Approximate values from a learned model for known or invented materials (not first-principles results):

[ML-HSE06] trigonal CaPAsO6 (P312), (2-1-12)-oriented surface, from the bulk band edges: electron affinity = 2.9 eV
[ML-r2SCAN] rhombohedral potassium metagallate (KGaO2) (R-3m), (10-14)-oriented surface, from the bulk band edges: electron affinity = 1.0 eV
[ML-HSE06] cubic zinc(II) sulfide (ZnS) (Fm-3m), (210)-oriented surface, from the bulk band edges: electron affinity = 4.5 eV
[ML-HSE06] orthorhombic selenium monosulfide (SeS) (P212121), (010)-oriented surface, from the bulk band edges: electron affinity = 3.9 eV
[ML-r²SCAN+U] orthorhombic Rb2PuO5B (Cmcm), (001)-oriented surface, from the bulk band edges: electron affinity = 2.3 eV
[ML-HSE06] orthorhombic AlKSb4 (Pnma), (210)-oriented surface, from the bulk band edges: electron affinity = 3.5 eV
[ML-r²SCAN+rVV10] triclinic YPSe2S2 (P-1), (100)-oriented surface, from the bulk band edges: electron affinity = 4.5 eV
[ML-r²SCAN+rVV10] tetragonal zinc tin diarsenide (ZnSnAs2) (I-42d), (110)-oriented surface, from the bulk band edges: electron affinity = 4.6 eV
[ML-r2SCAN] ScPO4 (I41/amd), (100) surface, from the bulk band edges: electron affinity = 3.0 eV
[ML-r2SCAN] K4Si3S14 (C2/c), (110) surface, from the bulk band edges: electron affinity = 2.5 eV
[ML-r²SCAN+rVV10] monoclinic ZrTlRbSe3 (P21/m), (10-1)-oriented surface, from the bulk band edges: electron affinity = 3.4 eV
[ML-r2SCAN] Na3LuAt6 (C2/m), (100) surface, from the bulk band edges: electron affinity = 2.7 eV